Surrogate-model predictions

| compound | functional | remark | result |
|---|---|---|---|
| Cmcm ScGe(010) on Fm-3m Xe(111) | ML-estimated r2SCAN+rVV10 | this method failed a lab check: work of separation | work of separation (WoS) 0.18 J/m² |
| orthorhombic La2TiO5 (001)/perovskite CaSnO3 (100) interface | ML-estimated r2SCAN+rVV10 | - | work of separation (WoS) 1.66 J/m² |
| hexagonal Re (10-11)/tetragonal TaO2 (101) interface | ML-estimated r2SCAN+rVV10 | - | work of separation (WoS) 3.84 J/m² |
| hexagonal MgB2 (10-10)/cubic ZnS (110) interface | ML-estimated r2SCAN+rVV10 | this method failed a lab check: work of separation | work of separation (WoS) 1.24 J/m² |
| Fm-3m Co2MnGe(111) on P63/mmc WB2(0001) | ML-estimated r2SCAN+rVV10 | - | work of separation (WoS) 5.2 J/m² |
| cubic Ta3Al2C (110)/trigonal CaZn2As2 (0001) interface | ML-estimated r2SCAN+rVV10 | this method failed a lab check: work of separation | work of separation (WoS) 2.27 J/m² |
| orthorhombic Sr2In2O5 (100)/cubic CrN (100) interface | ML-estimated r2SCAN+rVV10 | - | work of separation (WoS) 1.95 J/m² |
| L12 CuAu3 (111)/tetragonal Ta2Ni (211) interface | ML-estimated r2SCAN+rVV10 | - | work of separation (WoS) 4.11 J/m² |
| Pnma Ru2Si(010) on Pm-3m Ba3SnO(110) | ML-estimated r2SCAN+rVV10 | - | work of separation (WoS) 1.38 J/m² |
| Pd (111)/Sn-terminated CaSnO3 (010) | ML-estimated r2SCAN+rVV10 | this method failed a lab check: a work of adhesion's change between two substrates | interfacial cleavage energy 1.92 J/m² |
| CsCl-type LiTl (100)/orthorhombic PtSi (011) interface | ML-estimated r2SCAN+rVV10 | - | work of separation (WoS) 1.91 J/m² |
| trigonal Pr2O2S (01-11)/orthorhombic OsP2 (001) interface | ML-estimated r2SCAN+rVV10 | - | work of separation (WoS) 1.24 J/m² |